## FrTl2CaSe2 [C2/m]
ML-r2SCAN+rVV10 results
mh*: 0.80 m_0

## Ta16Ti9Al17 [I-4]
ML-DFT-r2SCAN results
resistivity ρ at 300 K: 147 μΩ cm

## Y3Co4Hg [P4/mbm]
ML-DFT-r2SCAN results
resistivity ρ at 300 K: 53 μΩ cm

## Pb2SeIF11 [Cmmm]
ML-r2SCAN+rVV10 results
CBM effective mass: 1.67 m_0

## film of trigonal Hf2N2S(01-11) on cubic titanium nickel tin (110)
ML-r2SCAN+rVV10 with HSE06 band edges results
valence band offset of the film with respect to the substrate: -0.85 eV

## Ba7Si4Ir2O19 [P-1]
ML-DFT-r2SCAN results
shear modulus: 35.7 GPa

## LaPt2GeSi [P4/nmm]
ML-DFT-r2SCAN results
unscreened plasma frequency: 4.61 eV

## B2Au2SeS3 [I-42d], at 300 K
ML-DFT-r2SCAN results
lattice thermal conductivity without isotope scattering: 1.15 W m-1 K-1